Estimates from a network trained on simulations for materials that may not exist:

[ML-r2SCAN+rVV10, with PBEsol+U's ε∞] tetragonal CdSe₄SnTl₂ (I4̄2m): ε(0) = 26.4
[ML-DFT (r2SCAN)] monoclinic Ca₅FO₁₂V₃ (P2₁/c): ε(0) = 10.6
[ML-r2SCANh] monoclinic Cr₄GeO₈ (C2/m): ε(0) = 9.5
[ML-DFT (r2SCAN)] tetragonal Cs₅FGe₄O₁₆Pr₄ (I4̄): ε(0) = 12.1
[ML-DFT (r2SCAN)] Mg3PN (P4/mbm): ε(0) = 31.1
[ML-r2SCAN and r2SCAN+rVV10] Zn3CuTeBr5 (I213): ε(0) = 6.19
[ML-DFT (r2SCAN)] paraelectric BGeLaO₅: ε(0) = 11.8
[ML-r2SCAN+U, with HSE06's ε∞] CaPbV2O8 (P2): ε(0) = 15.4
[ML-DFT (r2SCAN)] monoclinic BaSi₂Sr₃ (P2₁/c): ε(0) = 26.6
[ML-r2SCANh] orthorhombic As₄Ca₃In₂ (Pnnm): ε(0) = 19.0
[ML-DFT-PBEsol] monoclinic LiNdO₅S (P2₁/c): ε(0) = 9.9
[ML-r2SCAN and r2SCAN+rVV10] CsBi3O3F4 (Pnma): ε(0) = 19.9
[ML-r2SCAN and r2SCAN+rVV10] monoclinic C₂₀H₈S₂ (P2₁/c): ε(0) = 4.51
[ML-r2SCAN and r2SCAN+rVV10] triclinic CsHg₃RbS₈SiSn (P1̄): ε(0) = 10.8
[ML-DFT (r2SCAN)] triclinic O₄TaY (P1̄): ε(0) = 18.2
[ML-PBEsol+U] orthorhombic Ge₃Hf₂O₁₅TeZn₃ (Pmma): ε(0) = 16.8
[ML-DFT (r2SCAN)] monoclinic Al₂Ca₃GaGe₃KO₁₄ (Cm): ε(0) = 9.7
[ML-r2SCAN and r2SCAN+rVV10] CsAuBr3 (I4/mmm): ε(0) = 17.5
[ML-DFT (r2SCAN)] monoclinic La₂MgO₄ (C2/m): ε(0) = 25.0
[ML-r2SCANh] Ga2MoO6 (P42/mnm): ε(0) = 46.0
[ML-r2SCAN+rVV10] YAgSnTe3 (P21/m): ε(0) = 33.0
[ML-r2SCAN+U+rVV10 and HSE06] tetragonal Cl₁₈Cs₂K₄Mo₃ (P4mm): ε(0) = 5.80
[ML-DFT (r2SCAN)] monoclinic Ga₂Ge₂O₇ (P2₁/c): ε(0) = 9.4
[ML-r2SCAN and r2SCAN+rVV10] orthorhombic AlPS₂Se₂ (P222): ε(0) = 5.26
[ML-r2SCAN and r2SCAN+rVV10] rhombohedral Cd₂P₂Se₆ (R3̄): ε(0) = 11.8
[ML-DFT (r2SCAN)] monoclinic Ba₄BeO₁₀RuY₂ (P2₁): ε(0) = 20.6
[ML-r2SCAN and r2SCAN+rVV10] orthorhombic CuS₃SrY (Pnma): ε(0) = 13.2
[ML-r2SCAN+U and HSE06] CoCrF5 (Immm): ε(0) = 5.57
[ML-r2SCAN+rVV10] rhombohedral MgPb₄S₅ (R3̄m): ε(0) = 90
[ML-r2SCANh] RbGdCdSe3 (Cmcm): ε(0) = 11.3
[ML-r2SCAN and HSE06] CoS4N6 (Pnnm): ε(0) = 6.11
[ML-r2SCAN+D4] rhombohedral B₃O₆Sc (R3): ε(0) = 10.2